These calculated values have been blurred a little, so none is exact.

Question: For C substituting for Ge or Si at the Si0.5Ge0.5/Si(111) heterointerface (2D concentration of 1.95×10¹⁴ atoms per cm²) (remark: the alloy is an ordered stand-in), what is the shift of the band offsets (Si0.5Ge0.5 less Si) in approximate r²SCAN? Answer: about -0.1 eV.
In the approximate r²SCAN description of the complex formed by a Cd-on-Ga substitution and a Sc-on-Ga substitution (Cd_Ga–Sc_Ga) in α-GaN, the lowest energy found relative to the nearest pair (charge -1, 4.5 Å apart) is about 0.0 eV.
This section concerns In migration by the vacancy mechanism in Al2O3 (C2/m, θ-phase, on Al's site, paired with a vacancy of Al, charge -3), whose upper bound on the migration barrier (in all three dimensions) in approximate r²SCAN is about 2.92 eV.
What does approximate r2SCAN+rVV10 give for the work of separation of a cubic LaPt2 (100)/orthorhombic SrBi2Ta2O9 (100) junction (remark: this method failed a lab check: work of separation)? about 2.46 J/m².
Using approximate HSE, we find that the binding energy (positive if they attract) (Zn_Al(-1) + v_N(-1) → Zn_Al–v_N(-2)) for the complex formed by a Zn-on-Al substitution and a vacant N site (Zn_Al–Vac_N) in wurtzite AlN (P63mc) is 0.23 eV.
If you need the binding energy (positive if they attract) (between neutral defects) for the complex formed by an Y-on-Hf substitution and interstitial H (Y_Hf–H_i) in zircon-type HfSiO4, approximate HSE gives 6.3 eV.
The predicted conduction offset (film less substrate) for cubic CdS (111)A with a rhombohedral Ga2O3 (0001) overlayer, using approximate r2SCAN+rVV10 with HSE06 band edges, is about 1.55 eV.
